Estimated by a model fitted to DFT

Within ML-predicted r2SCAN+rVV10, the YPt2 (100)/CuAl (001) interface is found to have a work of separation of 3.2 J/m².

the triiron aluminide (110)/perovskite calcium stannate (001) interface was studied in ML-predicted r2SCAN+rVV10 (remark: this method failed a lab check: work of separation), where its work of separation equals 2.9 J/m².

Pm-3m SrMg(110) on Pm-3m ThRh3(111) was studied in ML-predicted r2SCAN+rVV10, where its work of separation equals 2.4 J/m².

Within ML-predicted r2SCAN+rVV10, Pbcm PbO(100) on Fdd2 PtF4(010) is found to have a work of separation of 0.7 J/m².

P213 CoSi(100) on P4/mmm SrNb4O6(001) was studied in ML-predicted r2SCAN+rVV10, where its work of separation equals 1.8 J/m².

the cubic cadmium selenide (100)/barium calcium tungstate (001) interface was studied in ML-predicted r2SCAN+rVV10, where its work of separation equals 1.1 J/m².

F-43m AlSb(100) on P-4m2 AlInAs2(100) [zincblende (110)] was studied in ML-predicted r2SCAN+rVV10, where its work of separation equals 1.3 J/m².

the hafnium (0001)/SrTiN2 (001) interface was studied in ML-predicted r2SCAN+rVV10 (remark: this method failed a lab check: work of separation), where its work of separation equals 1.6 J/m².

the Hf2Ge (211)/silver (100) interface was studied in ML-predicted r2SCAN+rVV10, where its work of separation equals 2.5 J/m².

the HfIr3 (111)/Cu2HgGeS4 (103) interface was studied in ML-predicted r2SCAN+rVV10 (remark: this method failed a lab check: work of separation), where its work of separation equals 2.4 J/m².

Fm-3m Co2MnSn(110) on P6/mmm TaB2(10-11) was studied in ML-predicted r2SCAN+rVV10, where its work of separation equals 3.5 J/m².

the iron (110)/La3TaO7 (110) interface was studied in ML-predicted r2SCAN+rVV10 (remark: this method failed a lab check: work of separation), where its work of separation equals 1.2 J/m².

Within ML-predicted r2SCAN+rVV10, the zirconium diboride (0001)/potassium peroxide (111) interface (remark: this method failed a lab check: work of separation) is found to have a work of separation of 0.7 J/m².

Within ML-predicted r2SCAN+rVV10, magnesium (0001) in contact with molybdenum disilicide-structured molybdenum disilicide (001) (remark: this method has passed no lab check, and failed one on pairs that react) is found to have a work of separation of 2 J/m².

Within ML-predicted r2SCAN+rVV10, Cmcm NbB(010) on Pnma Ca2GeO4(100) (remark: this method failed a lab check: work of separation) is found to have a work of separation of 1.3 J/m².

Within ML-predicted r2SCAN+rVV10, the hexagonal silicon nitride (0001)/Sr3GaN3 (0001) interface is found to have a work of separation of 3.2 J/m².